Machine-learning estimates, not calculations

crystal & functional & remark & work per unit area to separate the interface into two free surfaces [J/m²] \\
\hline
NbAs(001) [I4$_1$md]/Sr$_4$As$_2$O(001) [I4/mmm] interface & ML-predicted r²SCAN+rVV10 & this method failed a lab check: work of separation & 1.57 \\
Li$_3$Sb(111) [Fm-3m]/ThO$_2$(111) [Fm-3m] interface & ML-predicted r²SCAN+rVV10 & - & 0.62 \\